crystal; symmetry; theory; localized surface plasmon resonance quality factor −ε1/ε2 at 633 nm
Ge3SnO; Cmcm; ML-DFT (r2SCAN); 0.02
CuS2; P4/nmm; ML-DFT (r2SCAN); 0.26
Sr3Mg3Ga8; No. 71; ML-DFT (r2SCAN); 0.05
Zn2Pb2Ga3; C2/m; ML-DFT (r2SCAN); 1.10
Nb5Pt3; No. 193; ML-DFT (r2SCAN); 0.10
La4RhIrCo2; No. 10; ML-DFT (r2SCAN); 0.06
Sr7Ga28Ge14Ru11Pt3; P63/mmc; ML-DFT (r2SCAN); 0.00
NiPdCu2; No. 123; ML-DFT (r2SCAN); 0.55
NiIrSn; Cm; ML-DFT (r2SCAN); 0.13
Sn2P4AgGe3; No. 115; ML-DFT (r2SCAN); 0.02
Pt2YPd; No. 123; ML-DFT (r2SCAN); 0.00
MgGe3Sn2; No. 63; ML-DFT (r2SCAN); 0.07
CaY2Sb; No. 63; ML-DFT (r2SCAN); 0.02
IrFe4Bi8; I4/mmm; ML-DFT (r2SCAN); 0.15
Zr2SSe; No. 160; ML-r2SCAN+rVV10; 0.12
Ba2Ca3Mg4; P-3m1; ML-DFT (r2SCAN); 0.56